Estimates for ideal, clean interfaces

Crystal; Theory; Work of separation [J/m2]
P63/mmc Hf(10-11) on P6/mmm LaGa2(10-11); estimated r2SCAN+rVV10; 2.8
P2/c ScNbO4(010) on I4/mmm Ca2ZnN2(001); estimated r2SCAN+rVV10; 1.5
half-Heusler LiAlGe(110) on cubic BAs(110); estimated r2SCAN+rVV10; 1.2
cubic ZrN(100) on WC-type MoP(10-11); estimated r2SCAN+rVV10; 2.7